Estimated by a model fitted to DFT

Calculations on a Cr (110) coating on ScPO4 (100) (zircon structure) with ML-estimated r²SCAN+rVV10 (remark: this method failed a lab check: a work of adhesion's change between two substrates) yield a work of separation of 0.94 J/m^2.

Calculations on cubic ZrO2 (110) with a cubic ScPt3 (100) overlayer with ML-estimated r²SCAN+rVV10 (remark: this method failed a lab check: work of separation) yield a work of separation of 1.98 J/m^2.

With ML-estimated r²SCAN+rVV10, we obtain for cubic Na2S (110) with a trigonal Si3N4 (10-10) overlayer a work of separation of 1.68 J/m^2.

Calculations on hexagonal NbAu2 (10-11) with a hexagonal HfB2 (10-11) overlayer with ML-estimated r²SCAN+rVV10 yield a work of separation of 3.3 J/m^2.

Calculations on tetragonal CaZnF4 (001) with a cubic Nb3Au (100) overlayer with ML-estimated r²SCAN+rVV10 (remark: this method failed a lab check: work of separation) yield a work of separation of 1.57 J/m^2.

With ML-estimated r²SCAN+rVV10, we obtain for rhombohedral Ca2PI (0001) with a hexagonal LaCu2 (10-10) overlayer (remark: this method failed a lab check: work of separation) a work of separation of 0.67 J/m^2.

With ML-estimated r²SCAN+rVV10, we obtain for cubic BaSnO3 (110) with a tetragonal Ba2CaWO6 (110) overlayer a work of separation of 1.09 J/m^2.

Calculations on Pmmn Cu3Sn(100) on Fm-3m Pt(111) with ML-estimated r²SCAN+rVV10 yield a work of separation of 3.99 J/m^2.